Estimates, from a fitted model

Columns: ML-estimated elastic constant C11 [GPa]; ML-estimated thermal conductivity [W m⁻¹ K⁻¹]; ML-estimated volume per atom V₀ [Å³/atom]; ML-estimated polycrystalline bulk modulus [gigapascals]
Mo3Sb6.34Te0.66: 185, 3.7, 22.3, 113
Na2MnZn2Cl8: 31.8, 0.9, 25.0, 20.3
Li3SiF7: 67, 2.3, 10.39, 44.0
Eu4VIrO10: 225, 2.8, 13.10, 148
FeNbMo: 342, 15, 14.80, 235
Nb0.49Mo0.51: 370, 140, 16.59, 216
RhGe2: 222, 15, 15.90, 151
CrAu [Pm-3m]: 191, 42, 15.87, 138
Ag2SeCl6: 28.9, 0.42, 24.5, 21.0
Ag0.95Au0.05: 131, 330, 17.07, 108
Nb0.67Mo0.33: 322, 75, 17.09, 206
Te0.3S0.7O2: 45.7, 1.9, 15.48, 21.6
CaP2H12 [P-4m2]: 26.7, 3.0, 10.77, 13.4
Ca3Al2Si3S12: 89, 1.8, 21.2, 57
La0.7Ce0.3: 34.4, 8, 36.9, 23.5
CuSi [Pm-3m]: 169, 65, 13.34, 115
La1.96Sr0.04CuO4: 254, 3.7, 13.84, 136
Ni0.69Sr0.31: 116, 18, 17.17, 82
HoFe6Ge6: 259, 4.5, 13.98, 151
Hf0.74Ta0.26: 154, 15, 21.2, 109
Si3P2N2: 243, 22, 14.24, 123
Mo5Si1.8B1.2: 461, 20, 13.18, 266
K2TeF6: 38.8, 1.0, 16.57, 22.2
Sb0.6P0.4: 111, 7.8, 25.2, 41.5